Machine-learning estimates, not calculations

compound & symmetry & system & functional & remark & result \\
\hline
CuAu-I ordered InGaAs2 & P-4m2 & one C atom in place of a host Ga atom adjacent to O on the As sublattice, an ordered alloy & estimated HSE06 & - & neutral binding energy 0.84 eV \\
wurtzite ZnO & - & Sn on Zn's site next to Zr on Zn's site & ML-HSE06 & shallow levels aren't counted & transition level for +4/+3 relative to the VBM 1.59 eV \\
rhombohedral YOF & - & Y-site Mn with an adjacent Y vacancy in the -2 charge state & surrogate r2SCAN & - & activation energy for migration 3.08 eV \\
rhombohedral LaAlO3 & R-3c & Y_La substitution beside La on the Al site & ML-estimated HSE06 & - & binding energy (positive if they attract) (La_Al(+1) + Y_La(0) → La_Al–Y_La(+1)) 0.27 eV \\
beta-Ga2O3 & - & Fe on the Ga sublattice paired with La at a site normally held by Ga at nearest-neighbour distance & ML-predicted HSE06 & - & complex binding energy, Fe_Ga(+1) + La_Ga(0) → Fe_Ga–La_Ga(+1) 0.31 eV \\
BeO & - & -2 state of Be-site Ta with an adjacent Be vacancy, wurtzite & ML-r2SCAN & - & long-range migration barrier 2.38 eV \\
monoclinic HfO2 & - & nearest-neighbor pair of a C atom at an interstitial site and Ni in place of one Hf atom & ML-estimated HSE06 & shallow levels aren't counted & 0/-1 level, VBM-referenced 3.6 eV \\
bulk 2H-WSe2 & - & Sb_W-Fe_i pair & ML-estimated HSE06 & - & binding energy (positive if they attract) (Fermi level at the valence band's top) 0.86 eV \\
4H-SiC & P63mc & substitutional Ge on the Si site next to Pt at a site normally held by Si & ML-estimated HSE06 & - & charge-neutral pair binding energy -0.02 eV \\
ceria (CeO2) & Fm-3m & W in place of one Ce atom beside Sc on the Ce site & ML-HSE06 & - & binding energy (positive if they attract) (Sc_Ce(-1) + W_Ce(0) → Sc_Ce–W_Ce(-1)) 0.26 eV \\
BAs & F-43m & C_B–V_B pair, q = -1, zinc-blende & ML-HSE06 & - & activation energy for migration 3.43 eV \\
bulk 2H-MoS2 & - & Zn on Mo's site next to interstitial O & ML-predicted HSE06 & - & binding energy (attraction positive) for Zn_Mo(0) + O_i(0) → Zn_Mo–O_i(0) 0.45 eV \\